Estimates for ideal, clean interfaces

Task: estimate the ML-estimated r2SCAN+rVV10 result for Pb(001) on ZrC(110) (rock salt structure) (remark: this method has passed no lab check, and failed one on pairs that react).
Answer: ideal work of separation (W_sep) 2.13 J/m2

Q: What does ML-estimated r2SCAN+rVV10 give for cubic SiC2N4(110)/cubic SiGe(110)?
A: The separation work is 0.88 J/m2.

Task: estimate the ML-estimated r2SCAN+rVV10 result for hexagonal Al5C3N(0001)/tetragonal BaMoO4(001).
Answer: separation work 0.79 J/m2

Task: estimate the ML-estimated r2SCAN+rVV10 result for P-3m1 Pr2O2S(01-11) on Pmc21 AlGaN2(010) [wurtzite (10-10)].
Answer: separation work 1.26 J/m2

Q: What does ML-estimated r2SCAN+rVV10 give for Fm-3m Al(111) on Pm-3n W(111)?
A: The separation work is 4.85 J/m2.

Task: estimate the ML-estimated r2SCAN+rVV10 result for Ce(001) on TaN-ended Ta2N(−12−11) (ε-Fe2N structure) (remark: this method has passed no lab check, and failed one on pairs that react).
Answer: ideal work of separation (W_sep) 2.85 J/m2

Task: estimate the ML-estimated r2SCAN+rVV10 result for orthorhombic Zr3AlN(001)/cubic Pd3Sn(110).
Answer: separation work 3.87 J/m2

Q: What does ML-estimated r2SCAN+rVV10 give for P63/mmc Cd(0001) on R-3 Pd20Te7(11-20)?
A: The separation work is 1.81 J/m2.

Q: What does ML-estimated r2SCAN+rVV10 give for Fd-3m PrPt2(111) on Ccce AuSn4(110)?
A: The separation work is 2.48 J/m2.

Task: estimate the ML-estimated r2SCAN+rVV10 result for cubic KMgF3(100)/tetragonal InGaP2(001) [zincblende (100)].
Answer: separation work 0.69 J/m2

Task: estimate the ML-estimated r2SCAN+rVV10 result for Fd-3m HfMo2(100) on I4/mmm SrO2(001) (remark: this method failed a lab check: work of separation).
Answer: separation work 4.76 J/m2

Task: estimate the ML-estimated r2SCAN+rVV10 result for hexagonal BaAl2O4(0001)/cubic GaSb(111)A.
Answer: separation work 0.88 J/m2